Estimates from a network trained on simulations for materials that may not exist (not calculations):

formula	space group	case	theory	remark	transition level above valence band (0/-1) [eV]
ordered Ba0.75Sr0.25O	Cmmm	substitutional Li on the Sr site	ML-r2SCAN with HSE06 band edges	further charges may be stable	0.45